Machine-learning estimates, not calculations

[ML-predicted r²SCAN+rVV10] Fe(110) on Y2SiO5(001) (X2 oxyorthosilicate structure) (remark: this method failed a lab check: a work of adhesion's change between two substrates): work of separation W_sep = 1.11 J m⁻²
[ML-predicted r²SCAN+rVV10] hexagonal Tl (0001) on rhombohedral NaHoS2 (0001) (remark: this method failed a lab check: work of separation): work of separation W_sep = 0.48 J m⁻²
[ML-predicted r²SCAN+rVV10] cubic ScRh3 (100) on cubic Co2MnGe (100): work of separation W_sep = 5.64 J m⁻²
[ML-predicted r²SCAN+rVV10] hexagonal TaB2 (0001) on hexagonal Os (10-10): work of separation W_sep = 6.63 J m⁻²
[ML-predicted r²SCAN+rVV10] Fm-3m GeTe(110) on F-43m LiAlGe(110): work of separation W_sep = 1 J m⁻²
[ML-predicted r²SCAN+rVV10] hexagonal Ru (0001) on cubic ScB12 (111): work of separation W_sep = 5.82 J m⁻²
[ML-predicted r²SCAN+rVV10] Sr (001) coating on KMgF3 (110) (remark: this method failed a lab check: a work of adhesion's change between two substrates): work of separation W_sep = 0.5 J m⁻²
[ML-predicted r²SCAN+rVV10] Ti (0001) coating on C54-structured TiSi2 (001) (remark: this method has passed no lab check, and failed one on pairs that react): work of separation W_sep = 4.15 J m⁻²
[ML-predicted r²SCAN+rVV10] Fm-3m Ac(100) on I4/mmm WSi2(101): work of separation W_sep = 2.53 J m⁻²
[ML-predicted r²SCAN+rVV10] orthorhombic NiB (110) on cubic Ti2C (111): work of separation W_sep = 5.08 J m⁻²
[ML-predicted r²SCAN+rVV10] hexagonal LaZn5 (10-10) on hexagonal MoN (10-11): work of separation W_sep = 2.69 J m⁻²
[ML-predicted r²SCAN+rVV10] cubic Ba3SnO (100) on hexagonal Ti3AlC2 (0001): work of separation W_sep = 2.06 J m⁻²
[ML-predicted r²SCAN+rVV10] cubic Nb (111) on rhombohedral MnTiO3 (0001) (remark: this method failed a lab check: work of separation): work of separation W_sep = 2.49 J m⁻²
[ML-predicted r²SCAN+rVV10] tetragonal MgGeAs2 (100) on hexagonal GaS (0001): work of separation W_sep = 0.26 J m⁻²
[ML-predicted r²SCAN+rVV10] orthorhombic MgB7 (010) on rhombohedral Ba3Nb2O8 (01-12): work of separation W_sep = 1.77 J m⁻²
[ML-predicted r²SCAN+rVV10] Ibam V6Si5(110) on Im-3m V(111): work of separation W_sep = 5.2 J m⁻²